Values estimated by a neural network for known or invented materials (not first-principles results):

Within ML-r2SCAN+rVV10, monoclinic Sr2SnBiS6 (C2/m) is found to have a predicted band gap of 0.00 eV. Within ML-r2SCAN, orthorhombic Ti4Ir3Cu (Fmmm) is found to have a predicted band gap of 0.00 eV. Within ML-r2SCAN, tetragonal HfSc2Au2 (P4/mbm) is found to have a predicted band gap of 0.00 eV. hexagonal Cd3Al7B12 (P-6m2) was studied in ML-r2SCAN, where its predicted band gap equals 0.00 eV. Within ML-r2SCAN, monoclinic Lu12Sc3Ge4Te6As2S4 (C2/m) is found to have a predicted band gap of 0.00 eV. Ca4Al6ZnAg2Au3 (Pmm2) was studied in ML-r2SCAN, where its predicted band gap equals 0.00 eV. Within ML-r2SCAN+rVV10, monoclinic Rb2YSbS4 (P2/m) is found to have a predicted band gap of 1.65 eV. Within ML-r2SCAN, LaPd2Sb (R-3m) is found to have a predicted band gap of 0.00 eV.